crystal	space group	case	method	remark	result
Ba5Al6O14	P21/c	Al on Ba's site	ML-HSE06	further charges may be stable	(0/+1) charge transition level above the VBM 4.28 eV
CuSbS2(001)/YN(100) heterojunction	-	-	ML-r2SCAN+rVV10 with HSE06 band edges	-	valence band offset (CuSbS2 relative to YN) -0.38 eV
KSi8As3	C2/m, No. 12	(010) surface	ML-r2SCAN	-	surface energy σ 0.81 J/m2
Pm3Tm	P63/mmc	-	ML-r2SCAN	4f levels left out	predicted VBM–CBM gap 0.00 eV